# Neural-network predictions for possibly hypothetical materials (not calculations)

Rh5Pd2Si (I4/mmm) by ML-r2SCAN meta-GGA → RMS Fermi velocity 3.40 ×10⁵ m/s
La$_4$Gd$_2$Al$_3$CdNi$_8$ (P312, No. 149) by ML-r2SCAN meta-GGA → RMS Fermi velocity 2.81 ×10⁵ m/s
ScTa$_3$Zn$_6$ (P6$_3$22, No. 182) by ML-r2SCAN meta-GGA → RMS Fermi velocity 3.08 ×10⁵ m/s
Y3Ta4Si6 (P21/m) by ML-r2SCAN meta-GGA → RMS Fermi velocity 3.33 ×10⁵ m/s
Ca$_6$Ag$_2$Ga (Fmmm, No. 69) by ML-r2SCAN meta-GGA → RMS Fermi velocity 4.76 ×10⁵ m/s
Ca2Au3Pt3B4 (P2/m) by ML-r2SCAN meta-GGA → RMS Fermi velocity 5.91 ×10⁵ m/s
Mg$_{12}$Zn$_{16}$SnPt (R$\bar{3}$, No. 148) by ML-r2SCAN meta-GGA → RMS Fermi velocity 7.46 ×10⁵ m/s
Sc$_5$In$_4$Al (P4/mmm, No. 123) by ML-r2SCAN meta-GGA → RMS Fermi velocity 4.51 ×10⁵ m/s
Sr$_2$YPt$_6$ (P6/mmm, No. 191) by ML-r2SCAN meta-GGA → RMS Fermi velocity 4.75 ×10⁵ m/s
SnNb$_3$Cr$_8$ (P3m1, No. 156) by ML-r2SCAN meta-GGA → RMS Fermi velocity 1.84 ×10⁵ m/s
Fe3CuGe6 (R-3) by ML-r2SCAN meta-GGA → RMS Fermi velocity 2.33 ×10⁵ m/s
Ba16MgZn3P4 (Amm2) by ML-r2SCAN+rVV10 → RMS Fermi velocity 1.72 ×10⁵ m/s
Cu$_6$Zn$_6$Sn (P4$_2$/mmc, No. 131) by ML-r2SCAN meta-GGA → RMS Fermi velocity 8.4 ×10⁵ m/s
HoErHg$_4$ (P3$_1$12, No. 151) by ML-r2SCAN meta-GGA → RMS Fermi velocity 5.30 ×10⁵ m/s
CaV2Ag (I4/mmm) by ML-r2SCAN meta-GGA → RMS Fermi velocity 2.57 ×10⁵ m/s
TaBeV$_4$Ni$_3$Mo$_3$ (P4/nmm, No. 129) by ML-r2SCAN meta-GGA → RMS Fermi velocity 2.76 ×10⁵ m/s